Values estimated by a neural network for real and hypothetical materials.

## BaZn(CN2)2 [Pbca], (010) surface plane
ML-r2SCAN results
filled surface states above valence top: 0.28 eV

## In2TeSe4 [I4/m], (231) surface plane
ML-r2SCAN+rVV10 results
filled surface states above valence top: 0.13 eV

## Y4CrOTe6 [Pmn2_1], (010) surface plane
ML-r2SCAN results
filled surface states above valence top: 0.20 eV

## ordered Ba0.4Sr0.6Fe4O7 [P1], (010) surface plane
ML-r2SCAN+U results
filled surface states above valence top: 0.28 eV

## CaSn(AsO4)2 [P1], (001) surface plane
ML-r2SCAN results
filled surface states above valence top: 0.50 eV

## Y4SiO8 [Pnma], (001) surface
ML-r2SCAN results
filled surface states above valence top: 0.33 eV

## Lu2Pt2O7 [Fd-3m], (331) surface
ML-r2SCAN results
filled surface states above valence top: 0.7 eV

## CsScO2 [R-3m], (10-14) surface plane
ML-r2SCAN results
filled surface states above valence top: 0.15 eV

## K2NiF4-type Sr2MnO4, (100) surface plane
ML-r2SCAN+U results
filled surface states above valence top: 0.49 eV

## Cs2TiCl4 [Pbam], (111) surface plane
ML-r2SCAN+U results
filled surface states above valence top: 0.31 eV

## RaSi6ON8 [Imm2], (110) surface plane
ML-r2SCAN results
filled surface states above valence top: 0.22 eV

## Mg2Zn3O8 [P-1], (010) surface
ML-r2SCAN+U results
filled surface states above valence top: 0.31 eV

## ScHfF6 [Fm-3m], (100) surface
ML-r2SCAN+U results
filled surface states above valence top: 0.22 eV

## PbZnTeO6 [P321], (10-10) surface plane
ML-r2SCAN results
filled surface states above valence top: 0.50 eV

## ordered Ga0.25Al0.75N [Pmn2_1], (110) surface plane
ML-r2SCAN results
filled surface states above valence top: 0.37 eV

## SrCaMgSi2O7 [Cmm2], (010) surface plane
ML-r2SCAN results
filled surface states above valence top: 0.28 eV

## Sr6Ni5O15 [R32], (01-12) surface plane
ML-r2SCAN+U results
filled surface states above valence top: 0.39 eV

## Rb2(OH)Br [P2_1/m], (100) surface plane
ML-r2SCAN results
filled surface states above valence top: 0.16 eV

## BaMo2WO9 [P2_1], (100) surface plane
ML-r2SCAN results
filled surface states above valence top: 0.24 eV

## SrSnF4 [P4/nmm], (102) surface plane
ML-r2SCAN+rVV10 results
filled surface states above valence top: 0.45 eV

## AgMnO4 [Pnma], (114) surface
ML-r2SCAN results
filled surface states above valence top: 0.16 eV

## Ba2Mn2OS2F2 [I4/mmm], (101) surface plane
ML-r2SCAN results
filled surface states above valence top: 0.12 eV

## Ba2TiTe2O8 [P4bm], (100) surface plane
ML-r2SCAN results
filled surface states above valence top: 0.24 eV

## discandium trisulfide [C2/m], (310) surface plane
ML-r2SCAN results
filled surface states above valence top: 0.14 eV

## calcium magnesium dioxide [Pnma], (100) surface plane
ML-r2SCAN results
filled surface states above valence top: 0.45 eV

## nickel(II) aluminate spinel, (100) surface plane
ML-r2SCAN results
filled surface states above valence top: 0.27 eV

## Ba2HgO2Br2 [C2/m], (100) surface plane
ML-r2SCAN results
filled surface states above valence top: 0.27 eV

## BaCu2Si2O7 [C2/c], (110) surface plane
ML-r2SCAN results
filled surface states above valence top: 0.38 eV

## nickelous oxalate [P-1], (001) surface plane
ML-r2SCAN+U results
filled surface states above valence top: 0.18 eV

## Ca2MgWO6 [P21/m], (12-1) surface
ML-r2SCAN+U results
filled surface states above valence top: 0.6 eV

## Cs3InSnMo3F28 [P-1], (010) surface plane
ML-r2SCAN results
filled surface states above valence top: 0.26 eV

## Ca3Hf2O7 [Cmc21], (110) surface
ML-r2SCAN results
filled surface states above valence top: 0.41 eV